{"formula": "a-As–Te–Se (55 at.% As, 30 at.% Te and 15 at.% Se)", "xc": "an ML model of a learned potential", "mass density [g cm⁻³]": 4.94}
{"formula": "amorphous Al52Si44Sc4 oxynitride with 22% N", "xc": "an ML model of a learned potential", "mass density [g cm⁻³]": 2.78}
{"formula": "a-Ge–As–Se (27 at.% Ge, 7 at.% As and 66 at.% Se)", "xc": "an ML model of a learned potential", "mass density [g cm⁻³]": 3.96}
{"formula": "a-SiTiYOx (Si:Ti:Y = 59:31:10)", "xc": "an ML model of a learned potential", "mass density [g cm⁻³]": 2.93}
{"formula": "a-Ge–Sb–Te–Se (8 at.% Ge, 31 at.% Sb, 16 at.% Te and 45 at.% Se)", "xc": "an ML model of a learned potential", "mass density [g cm⁻³]": 5.12}
{"formula": "amorphous Ga22S9Se32Te37", "xc": "an ML model of a learned potential", "mass density [g cm⁻³]": 4.90}
{"formula": "amorphous silicon scandium yttrium oxide (Sc/(Si+Sc+Y) = 0.08, Y/(Si+Sc+Y) = 0.04)", "xc": "an ML model of a learned potential", "mass density [g cm⁻³]": 2.36}
{"formula": "a-Ga–Si–As–Se (28 at.% Ga, 15 at.% Si, 18 at.% As and 39 at.% Se)", "xc": "an ML model of a learned potential", "mass density [g cm⁻³]": 4.27}
{"formula": "amorphous Si61Sc27La12 oxide", "xc": "an ML model of a learned potential", "mass density [g cm⁻³]": 3.14}
{"formula": "amorphous Si51La41Ta8 oxide", "xc": "an ML model of a learned potential", "mass density [g cm⁻³]": 4.58}
{"formula": "a-Ge–Sb–S (49 at.% Ge, 22 at.% Sb and 29 at.% S)", "xc": "an ML model of a learned potential", "mass density [g cm⁻³]": 4.55}
{"formula": "amorphous silicon lanthanum oxide (La/(Si+La) = 0.17)", "xc": "an ML model of a learned potential", "mass density [g cm⁻³]": 2.89}
{"formula": "a-Si-Y-Al-O-N (cation ratio Si:Y:Al = 81:9:10, N/(N+O) = 0.34)", "xc": "an ML model of a learned potential", "mass density [g cm⁻³]": 2.88}
{"formula": "a-SiLaAlOx (Si:La:Al = 47:43:10)", "xc": "an ML model of a learned potential", "mass density [g cm⁻³]": 4.29}
{"formula": "a-SiAlScOx (Si:Al:Sc = 64:30:6)", "xc": "an ML model of a learned potential", "mass density [g cm⁻³]": 2.40}
{"formula": "a-Ge–Sb–Te–Se (16 at.% Ge, 4 at.% Sb, 65 at.% Te and 15 at.% Se)", "xc": "an ML model of a learned potential", "mass density [g cm⁻³]": 5.26}
{"formula": "a-Si-Y-O-N (cation ratio Si:Y = 63:37, N/(N+O) = 0.29)", "xc": "an ML model of a learned potential", "mass density [g cm⁻³]": 3.69}
{"formula": "amorphous As16Ge4Te80", "xc": "an ML model of a learned potential", "mass density [g cm⁻³]": 5.62}
{"formula": "a-Ge–Si–Se (28 at.% Ge, 19 at.% Si and 53 at.% Se)", "xc": "an ML model of a learned potential", "mass density [g cm⁻³]": 3.90}
{"formula": "a-AlMgSiTiOx (Al:Mg:Si:Ti = 46:24:18:12)", "xc": "an ML model of a learned potential", "mass density [g cm⁻³]": 2.87}
{"formula": "a-SrGaScOx (Sr:Ga:Sc = 59:23:18)", "xc": "an ML model of a learned potential", "mass density [g cm⁻³]": 4.24}
{"formula": "a-Ta-Si-Y-O-N (cation ratio Ta:Si:Y = 51:37:12, N/(N+O) = 0.31)", "xc": "an ML model of a learned potential", "mass density [g cm⁻³]": 5.80}
{"formula": "amorphous Si24Ga6Se70", "xc": "an ML model of a learned potential", "mass density [g cm⁻³]": 3.37}
{"formula": "a-Ga–Ge–Se–S (9 at.% Ga, 8 at.% Ge, 60 at.% Se and 23 at.% S)", "xc": "an ML model of a learned potential", "mass density [g cm⁻³]": 3.70}